* Nb3ZnAg2Se8 in P-1: ML-DFT-r2SCAN mean sound speed 1.9 km s⁻¹
* SrCaB10 in I4132: ML-DFT-r2SCAN mean sound speed 6.7 km s⁻¹
* Y2NiPt3In2 in P3m1: ML-DFT-r2SCAN mean sound speed 2.1 km s⁻¹
* Sr9Zn6Ga12B12W2 in P4mm: ML-DFT-r2SCAN mean sound speed 3.3 km s⁻¹